Surrogate-model predictions for known or invented materials (not simulated directly):

With ML-r2SCAN with HSE06 band edges, we obtain for the CaPb3/c-BN(001) metal-semiconductor junction (remark: this method failed a lab check) an n-type Schottky barrier height of 3.40 eV.

Calculations on Sn(101) grown on Ba2BiSbO6(10-14) with ML-r2SCAN+rVV10 (remark: this method failed a lab check) yield a work of separation W_sep of 0.78 J/m².

Calculations on Cr3C2(001) grown on MnSb(10-10), fit 2 with ML-r2SCAN+rVV10 (remark: this method failed a lab check) yield a work of separation W_sep of 2.44 J/m².

With ML-r2SCAN+rVV10, we obtain for Ba2SeF2 [Fddd] a valence-band hole effective mass of 1.82 m0.

With ML-r2SCAN+rVV10, we obtain for the (111) surface of Cs2HgAsCl6 [Fm-3m] a workfunction of 4.69 eV.

With ML-r²SCAN, we obtain for Ge22S65Te13 glass (remark: a learned potential made the glass) a static relative permittivity ε_r of 7.46.

With ML-GW (G₀W₀@r2SCAN), we obtain for MgTaVN4 [Cmcm] a predicted band gap E_g of 1.76 eV.

With ML-r²SCAN, we obtain for NiCu(SeO3)2 [P-1] a modulus of rigidity of 31.5 GPa.

With ML-HSE06 + SOC, we obtain for the In0.5625Al0.4375As0.0625P0.9375/HgxCd1−xS (x = 0.1875) heterojunction on a (110) GaAs substrate (remark: this method failed a lab check) a conduction band discontinuity ΔE_c (positive if higher in the second layer) of -0.94 eV.

With ML-HSE, we obtain for IrBaLiF6 [No. 216] a clamped-ion dielectric permittivity ε(∞) of 2.37.

Calculations on the (211) SmSO3F surface [No. 62] (from the bulk band edges) with ML-HSE (remark: 4f levels left out) yield a valence band maximum below the vacuum level of 8.07 eV.

Calculations on the Ga_Ni–Ni_Ga double antisite in GaNiSi [No. 166] (charge: 0) with ML-r²SCAN yield an antisite pair formation energy (nearby sites) of 1.88 eV.

With ML-r2SCAN with HSE06 band edges, we obtain for the LaGa2/Ga2AsSb(001) metal-semiconductor junction (remark: this method failed a lab check) an n-type Schottky barrier height of -0.11 eV.

Calculations on Na vacancy in Na2ZnSiO4 [Pc] with ML-DD-RSH-CAM (remark: further charges may be stable) yield a trap level E_t − E_v (0/-) of 2.73 eV.

With ML-r²SCAN, we obtain for 62BaO–38ZrO2 glass (mol%) (remark: a learned potential made the glass) a static relative permittivity ε_r of 17.1.

Calculations on HfPb2GeO6 [No. 146] with an ML model of a calculation of effective masses (r2SCAN on HSE06's structure, without spin-orbit coupling) yield a mean hole effective mass m_h* of 1.17 m0.